Estimated by a model fitted to DFT

- 3C-SiC, Be_Si-O_C pair: ML-estimated HSE06 binding energy associated with Be_Si(-2) + O_C(+2) → Be_Si–O_C(0) 3.46 eV
- monoclinic HfO2, W substituting for Hf next to P on the O sublattice: ML-predicted HSE06 pair binding energy for a Fermi level at the host's own trapped hole's level -3.59 eV